{"compound": "HfZr7Mo16O64", "space_group": "C2/m, #12", "system": "vanadium incorporated on the hafnium sublattice, in the growth that favours it most", "method": "ML-r2SCAN with HSE06 band edges", "remark": "further charges may be stable", "defect formation energy E^f for a mid-gap Fermi level [eV]": 0.70}
{"compound": "RuAu", "space_group": "P4/mmm, #123", "system": "(110) face", "method": "ML-r2SCAN meta-GGA", "work function [eV]": 4.97}
{"compound": "YGe3N5", "space_group": "P2_12_12_1, #19", "method": "ML-r2SCAN meta-GGA", "effective mass of holes [m_0]": 3.9}
{"compound": "Mg2Ge2As3P", "space_group": "C2, #5", "system": "phosphorus-on-arsenic antisite defect (P_As), in the growth that favours it most", "method": "ML-r2SCAN with HSE06 band edges", "remark": "further charges may be stable", "defect formation energy E^f for a mid-gap Fermi level [eV]": 0.03}
{"compound": "Be3In2Se6", "space_group": "R3, #146", "system": "selenium-on-indium antisite defect (Se_In)", "method": "ML-r2SCAN+rVV10 with HSE06 band edges", "remark": "further charges may be stable", "transition level ε(+/0) measured from the VBM [eV]": 0.68}
{"compound": "BaPdGa", "space_group": "P2_1/c, #14", "system": "(001) face", "method": "ML-r2SCAN meta-GGA", "work function [eV]": 2.65}
{"compound": "R-3m CaGa2As2(11-20) on P-3m1 MgCl2(0001)", "method": "ML-r2SCAN+rVV10 with HSE06 band edges", "VBO (CaGa2As2 − MgCl2) [eV]": 5.82}
{"compound": "P2/c Lu2WO6(001)/F-43m BeTe(110)", "method": "ML-r2SCAN+rVV10 with HSE06 band edges", "VBO (Lu2WO6 − BeTe) [eV]": -3.89}
{"compound": "Fm-3m KI(100) on R-3m B6As(10-11)", "method": "ML-r2SCAN+rVV10", "remark": "this method failed a lab check", "work of separation W_sep [J m-2]": 0.47}
{"compound": "AgIn(CO3)2", "space_group": "R-3, #148", "method": "ML-r2SCAN+rVV10", "effective mass of holes [m_0]": 6.4}
{"compound": "amorphous SiO2/HfO2 stack with an oxide layer whose cations are 75% lutetium and 25% boron", "method": "ML-r2SCAN meta-GGA", "remark": "a learned potential made the glass; this method failed a lab check; the HfO2 is largely crystalline", "change in threshold voltage [V]": -0.204}
{"compound": "I4/mmm Mn2Au(110) on Pmn2_1 Ag3PS4(010)", "method": "ML-r2SCAN+rVV10", "remark": "this method failed a lab check", "work of separation W_sep [J m-2]": 1.61}
{"compound": "melt-quenched amorphous 57SiO2–15.2B2O3–21.8MgO–6.1Al2O3 (mol%)", "method": "ML-r2SCAN+rVV10", "remark": "a learned potential made the glass", "E_form [eV/atom]": -2.88}
{"compound": "C12H8N4S4Zn", "space_group": "C2/c", "method": "ML-r2SCAN+rVV10", "effective mass of holes [m_0]": 8.2}
{"compound": "AuTiTe2", "space_group": "P-3m1", "system": "(01-13) surface", "method": "ML-r2SCAN+rVV10", "surface energy γ [J m-2]": 0.49}
{"compound": "Rb5Ta2Nb3O10F10", "space_group": "Cm, #8", "method": "ML-r2SCAN meta-GGA", "static dielectric constant ε_0": 26.9}
{"compound": "P63/mmc TiSe(10-10) on P42/nmc HfO2(101)", "method": "ML-r2SCAN+rVV10 with HSE06 band edges", "remark": "this method failed a lab check", "E_c − E_F at the interface [eV]": 1.60}
{"compound": "GaAs–In0.5Al0.125Ga0.375Sb heterointerface, pseudomorphic on In0.25Al0.75Sb(001)", "method": "ML-HSE06 with spin–orbit coupling", "remark": "this method failed a lab check", "VBO (GaAs − In0.5Al0.125Ga0.375Sb) [eV]": -0.12}
{"compound": "CaFePdGe2", "space_group": "I-4m2, #119", "system": "(101) face", "method": "ML-r2SCAN meta-GGA", "work function [eV]": 3.12}
{"compound": "Ca/InAlAs2(110) stack", "method": "ML-r2SCAN meta-GGA", "energy per unit interface area [J m-2]": -2.92}
{"compound": "PbCuO2", "space_group": "Pbca, #61", "method": "ML-HSE06 hybrid DFT", "formation energy per atom [eV/atom]": -0.86}
{"compound": "Pt3Ga on GaN(0001)", "method": "ML-r2SCAN meta-GGA", "energy per unit interface area [J m-2]": 0.82}
{"compound": "Ba8ScNiPd3S3", "space_group": "P4_2/nnm, #134", "method": "ML-r2SCAN meta-GGA", "bare plasma frequency ω_pl [eV]": 1.67}
{"compound": "Ba2SiSe4", "space_group": "P2_1/m, #11", "system": "hydrogen in an interstitial position (H_i), in the growth that favours it most", "method": "ML-r2SCAN+rVV10 with HSE06 band edges", "remark": "further charges may be stable", "defect formation energy E^f for a mid-gap Fermi level [eV]": 1.78}
{"compound": "F-43m GaP(110)/P-43m Cu3VS4(110)", "method": "ML-r2SCAN+rVV10 with HSE06 band edges", "VBO (GaP − Cu3VS4) [eV]": 0.11}
{"compound": "Mg4MnZnCd2Te6Se2", "space_group": "P21/c", "method": "ML-HSE06 hybrid DFT", "estimated band gap [eV]": 2.56}
{"compound": "CdSc2S4", "space_group": "I-43m, #217", "method": "ML-r2SCAN meta-GGA", "ε_∞ (r2SCAN)": 6.95}
{"compound": "HgPbP14", "space_group": "Pnma, #62", "system": "at 300 K", "method": "ML-r2SCAN meta-GGA", "isotopically pure lattice thermal conductivity [W m⁻¹ K⁻¹]": 1.62}
{"compound": "Sc6SiC2Se3", "space_group": "C2/m, #12", "method": "ML-r2SCAN meta-GGA", "bulk modulus [GPa]": 101}
{"compound": "Ge2Ir5GaB2", "space_group": "P4/mbm, #127", "method": "ML-r2SCAN meta-GGA", "bulk modulus [GPa]": 244}
{"compound": "TiCrAg", "space_group": "P6_3mc, #186", "system": "neutral silver vacancy (V_Ag), Ag-rich", "method": "ML-r2SCAN meta-GGA", "formation enthalpy [eV]": 1.12}
{"compound": "Ti3Ta/ZrO2 stack, with 2 interfacial O atoms per nm²", "method": "ML-r2SCAN meta-GGA", "remark": "a learned potential made the glass; this method failed a lab check", "WF_eff [eV]": 3.69}